formula & space group & system & theory & remark & result \\
\hline
Fm$\bar{3}$m NiSi$_2$ (110)/P4/mbm Nb$_3$B$_2$ (100) interface & - & - & ML-r²SCAN+rVV10 & - & shortest distance across the interface 2.1 angstrom \\
Pt$_3$Rh$_3$W$_2$ & Amm2 & - & ML-r2SCAN & - & bandgap calculated with spin–orbit coupling (SOC) 0.0 eV \\
TcSi$_2$O$_{15}$P$_3$ & P$\bar{1}$ & - & ML-r2SCAN & - & longitudinal speed of sound 5.4 km s⁻¹ \\
CaYAgSe2S & Cmcm & Ca vacancy & ML-HSE06 & further charges may be stable & E$_c$ − ε(+/0) 2.1 eV \\
AuV$_3$C & Pm$\bar{3}$m & - & ML-r2SCAN & - & elastic modulus (E) 320 GPa \\
Pt$_4$Au$_2$S$_3$ & P3m1 & - & ML-r2SCAN & - & imaginary part of the dielectric constant due to interband transitions at 2 eV 16 \\
C15H11Cl2OsOS & P-1 & - & ML-r²SCAN+rVV10 shifted to the HSE06 gap & - & RI (long-wavelength limit) 2.0 \\
P4/nmm BiOBr (001) with a Pnma Sr$_3$GeO (010) overlayer & - & - & ML-r²SCAN+rVV10 with HSE06 band edges & - & conduction-band offset (film minus the substrate) 1.3 eV \\
Ba6Co2Pd & C2/m & - & ML-r2SCAN & - & ρ·λ 54 ×10⁻¹⁶ Ω m² \\
Nb$_{21}$Zr$_2$C$_4$ & P3 & - & ML-r2SCAN & - & volume-normalised absorption cross-section of a small spherical particle in water over 400–700 nm 12 μm²/μm³ \\
Ni$_9$CoFe$_2$ & P4/mmm & - & ML-r2SCAN & - & elastic stiffness constant C$_{33}$ 304 GPa \\
Ba$_3$P$_4$ & Fdd2 & - & ML-r2SCAN & - & E$_g$ (r2SCAN, no SOC) 0.8 eV \\